These calculated values have been blurred a little, so none is exact

Within approximate r2SCAN, the Ar interstitial, q = 0 in SiC (4H) (remark: At the highest saddle the closed shell isn't the lowest electronic state) is found to have a kinetic barrier to long-range diffusion (within the (0 0 1) plane) of 1.6 eV.